ML-DFT (r2SCAN) gives Zn8SrO14 (space group Pbam) a r2SCAN-BTE orientationally averaged lattice thermal conductivity at room temperature in the isotopically pure limit of 4 W/m-K.
an ML model of a dielectric-dependent hybrid with spin–orbit coupling gives β-Al0.75Ga1.25O3/β-Al1.5In0.25Ga0.25O3 on β-Al0.75In0.5Ga0.75O3(−201) (remark: this method failed a lab check) a barrier height for holes going from β-Al0.75Ga1.25O3 to β-Al1.5In0.25Ga0.25O3 of 0.2 eV.
ML-hybrid DFT (HSE06) predicts that Sc3PdAg3O8 (space group C2/m) has an optical dielectric constant of 5.0.
ML-r2SCAN and r2SCAN+rVV10 gives GeGaSe3F (space group P21/c) a static relative permittivity of 8.
ML-r2SCAN+U and HSE06 gives Mg4SbPF10 (space group P21) an optical dielectric constant of 2.4.
ML-r2SCAN+rVV10 predicts that RbCaCdBr5 (space group C2/c) has a mh of 4 m_0.
ML-r2SCAN+rVV10 gives BeO(10-10) with a Ta5N6(10-10) overlayer (remark: this method failed a lab check) an interface separation energy of 1.8 J/m^2.
an ML model of a learned potential gives amorphous Si64Ga6S24Se6 a mass density ρm of 3.1 g/cm^3.
ML-DFT (r2SCAN) gives Mg35ThB72 (space group Cm) an incompressibility of 146 GPa.
ML-DFT (r2SCAN) gives the Tc3Ir/amorphous HfO2 interface (remark: a learned potential made the glass; this method failed a lab check) an effective work function of 4.2 eV.
ML-DFT (r2SCAN) gives Pt8Sn3Zn26Nb10Mg9 (space group R-3m) a heat of formation of -0.4 eV/atom.
ML-DFT (r2SCAN) gives Sn2ZrGe3O12 (space group I4/mmm) a mh of 2.0 m_0.
ML-DFT (r2SCAN) predicts that a V_O^× center in InNa2BO4 (space group P-1) (O-rich) has a defect formation enthalpy ΔHf of 4.4 eV.
ML-r2SCAN+rVV10 gives Zn2La3SbS8(51-5) surface (space group Cm) a surface energy σ of 0.7 J/m^2.
ML-r2SCAN with HSE06 band edges gives a N_i center in VZn2N3 (space group Cmc21) (remark: further charges may be stable) an acceptor ionization energy (0/-1) of 2.0 eV.
ML-r2SCAN and r2SCAN+rVV10 predicts that Ag2NaCs3Fr6S6 (space group P-1) has a static relative permittivity of 9.